Output of a DFT surrogate (not first-principles results):

| crystal | symmetry | case | method | remark | result |
|---|---|---|---|---|---|
| Mg3In2MoN6 | P21 | - | ML-DFT-r2SCAN | - | mean electron effective mass 0.97 m_e |
| largely disordered Al<sub>3</sub>Pt/amorphous zirconia | - | - | ML-DFT-r2SCAN | a learned potential made the glass | unrelaxed work of separation 2.54 J/m² |
| PbMgCdO<sub>4</sub> | P4<sub>1</sub>22 | - | ML-DFT-r2SCAN | - | electronic permittivity 4.49 |
| NaMnPaS4 | Imma | (301) surface | ML-DFT-r2SCAN | - | surface energy 0.44 J/m2 |
| PaTaO₄F₂ | Pnma | - | ML-DFT-r2SCAN | - | mean lattice thermal conductivity with one isotope of each element at 300 K by the Boltzmann equation in r2SCAN 3.02 W/(m K) |
| Sr<sub>12</sub>Y<sub>4</sub>MnNi<sub>4</sub>Sb<sub>8</sub>Rh<sub>2</sub> | P1 | (-1 3 1) slab | ML-RPBE | - | adsorption energy of H by RPBE -0.73 eV |
| CsGdTeS | P63mc | - | ML-r2SCAN+rVV10 | - | mean electron effective mass 0.59 m_e |
| amorphous GeAsTeS (atomic ratio Ge:As:Te:S = 35:8:21:36) | - | - | ML-r2SCAN with HSE06's shift | a learned potential made the glass; this method failed a lab check | estimated Tauc gap 0.96 eV |
| amorphous Al18As11Sb15Te42Se14 | - | - | ML-DFT-HSE06 | a learned potential made the glass | estimated gap without tail states 1.71 eV |
| amorphous La–Al–Zr–O (29.8 at.% La, 5.5 at.% Al, 3.9 at.% Zr and 60.8 at.% O) | - | - | ML-DFT-r2SCAN | a learned potential made the glass | static dielectric constant 24.4 |
| In0.25Al0.75As/GaAs0.8125P0.1875 on In0.3125Al0.6875P(001) | - | - | ML-HSE06 + spin-orbit coupling | this method failed a lab check | electron barrier from the first layer into the second 0.09 eV |
| fcc copper | - | dilute Sr solute | ML-DFT-r2SCAN | - | heat of solution from its element 2.96 eV |